Rough figures, taken from calculations and perturbed at random

* crystalline InGaZnO4, with Ga and Zn ordered in rows, substitutional Zn on the Ga sublattice: approximate HSE06 thermodynamic charge transition level (0/-1) from the valence band 0.06 eV